Surrogate-model predictions

ML-predicted r2SCAN+rVV10 gives the W(111) (Im-3m)/Sr2NBr(10-14) (R-3m) interface (remark: this method failed a lab check: work of separation) a work of separation (WoS) of 1.9 J m⁻².